Values estimated by a neural network for possibly hypothetical materials

When amorphous Si69C31 oxide is calculated with ML-r2SCAN with HSE06's shift (remark: a learned potential made the glass; this method failed a lab check), the predicted Tauc gap is 7.57 eV.
When amorphous Zr₂₂.₁In₁₃.₅La₅.₃O₃₁.₉N₂₇.₁ is calculated with ML-r2SCAN with HSE06's shift (remark: a learned potential made the glass; this method failed a lab check), the predicted Tauc gap is 2.77 eV.
When amorphous As21Ge7Ga4Se68 is calculated with ML-r2SCAN with HSE06's shift (remark: a learned potential made the glass; this method failed a lab check), the predicted Tauc gap is 1.61 eV.
We ran ML-r2SCAN with HSE06's shift on amorphous Si₃₂.₁Li₂.₄O₆₅.₅ (remark: a learned potential made the glass; this method failed a lab check) and found that its predicted Tauc gap is 7.75 eV.
We ran ML-r2SCAN with HSE06's shift on amorphous Ga₁₆.₅In₁₂.₆W₆.₈O₆₄.₁ (remark: a learned potential made the glass; this method failed a lab check) and found that its predicted Tauc gap is 3.73 eV.
We ran ML-r2SCAN with HSE06's shift on amorphous tantalum-arsenic-phosphorus (69 at.% Ta, 13 at.% As and 18 at.% P) (remark: a learned potential made the glass; this method failed a lab check) and found that its predicted Tauc gap is 2.96 eV.
When amorphous zirconium-silicon-tellurium (24 at.% Zr, 10 at.% Si and 66 at.% Te) is calculated with ML-r2SCAN with HSE06's shift (remark: a learned potential made the glass; this method failed a lab check), the predicted Tauc gap is 1.08 eV.
We ran ML-r2SCAN with HSE06's shift on amorphous Si₃₄.₅Mg₃.₄O₄₁.₆N₂₀.₅ (remark: a learned potential made the glass; this method failed a lab check) and found that its predicted Tauc gap is 5.45 eV.
We ran ML-r2SCAN with HSE06's shift on amorphous Al₂₁.₇Si₂₀.₉O₂₃.₅N₃₃.₉ (remark: a learned potential made the glass; this method failed a lab check) and found that its predicted Tauc gap is 4.81 eV.
We ran ML-r2SCAN with HSE06's shift on amorphous germanium-silicon-antimony (17 at.% Ge, 5 at.% Si and 78 at.% Sb) (remark: a learned potential made the glass; this method failed a lab check) and found that its predicted Tauc gap is 0.29 eV.
When amorphous Ta₁₃.₉Hf₁₀.₇Sc₇.₈O₆₇.₇ is calculated with ML-r2SCAN with HSE06's shift (remark: a learned potential made the glass; this method failed a lab check), the predicted Tauc gap is 4.89 eV.
We ran ML-r2SCAN with HSE06's shift on amorphous Y50Zr35Nb15 oxide (remark: a learned potential made the glass; this method failed a lab check) and found that its predicted Tauc gap is 4.60 eV.